Machine-learning estimates, not calculations

Crystal	Functional	Work of separation [J/m²]
B13C2(0001) on LiPd(10-11)	surrogate r2SCAN+rVV10	3.55
Pm-3m TbZn(110) on P4/nmm ZrS(001)	surrogate r2SCAN+rVV10	1.66